Estimates for ideal, clean interfaces

- P-3m1 TiTe2(0001) on P4/mbm Hf3Si2(110): estimated r²SCAN+rVV10 ideal work of separation 2.41 J m⁻²
- FeCo(110)/TmMg(100) interface: estimated r²SCAN+rVV10 ideal work of separation 3.23 J m⁻²
- YZn(111)/Cu3Au(111) interface: estimated r²SCAN+rVV10 ideal work of separation 2.88 J m⁻²
- WB2(0001)/LiB3O5(100) interface: estimated r²SCAN+rVV10 (remark: this method failed a lab check: work of separation) ideal work of separation 1.32 J m⁻²
- FeNi3(110)/LaYO3(100) interface: estimated r²SCAN+rVV10 (remark: this method failed a lab check: work of separation) ideal work of separation 2.17 J m⁻²
- hexagonal YSi2(11-20)/cubic CdS(111)B interface: estimated r²SCAN+rVV10 (remark: this method failed a lab check: work of separation) ideal work of separation 1.16 J m⁻²
- Pt(110)/RuSi(100) interface: estimated r²SCAN+rVV10 (remark: this method failed a lab check: work of separation) ideal work of separation 4.11 J m⁻²
- film of Na(110) on Ca-terminated CaSnO3(010): estimated r²SCAN+rVV10 (remark: this method failed a lab check: a work of adhesion's change between two substrates) ideal work of separation 0.68 J m⁻²
- ZnP2(001)/MgCN2(01-12) interface: estimated r²SCAN+rVV10 ideal work of separation 0.75 J m⁻²
- Ta3Al2C(110)/TiSe(10-10) interface: estimated r²SCAN+rVV10 ideal work of separation 2.59 J m⁻²
- R-3c PrAlO3(01-12) on I-4 ZnAl2Te4(100): estimated r²SCAN+rVV10 ideal work of separation 0.56 J m⁻²
- film of Li(110) on C49-type TiSi2(001): estimated r²SCAN+rVV10 (remark: this method has passed no lab check, and failed one on pairs that react) ideal work of separation 1.85 J m⁻²
- Ho(10-10)/RbF(100) interface: estimated r²SCAN+rVV10 (remark: this method failed a lab check: work of separation) ideal work of separation 0.63 J m⁻²
- YPd3(111)/MoC(10-11) interface: estimated r²SCAN+rVV10 ideal work of separation 2.99 J m⁻²
- TiSi2(001) (Cmcm)/Rh(100) interface: estimated r²SCAN+rVV10 ideal work of separation 5.1 J m⁻²
- YF3(010)/KNO3(11-20) interface: estimated r²SCAN+rVV10 ideal work of separation 0.4 J m⁻²
- film of Al(001) on PbF2(110): estimated r²SCAN+rVV10 (remark: this method failed a lab check: a work of adhesion's change between two substrates) ideal work of separation 0.84 J m⁻²
- film of Sn(100) on KBr(001): estimated r²SCAN+rVV10 (remark: this method failed a lab check: a work of adhesion's change between two substrates) ideal work of separation 0.31 J m⁻²
- Fm-3m Li2S(111) on P4/nmm Ba2OTe(001): estimated r²SCAN+rVV10 ideal work of separation 0.33 J m⁻²
- Pm-3m ScAl3(100) on P4/mmm BaNb4O6(001): estimated r²SCAN+rVV10 ideal work of separation 2.25 J m⁻²
- film of CoAl(110) on Ti-terminated Ti2SnC(0001): estimated r²SCAN+rVV10 (remark: this method has passed no lab check, and failed one on pairs that react) ideal work of separation 4.66 J m⁻²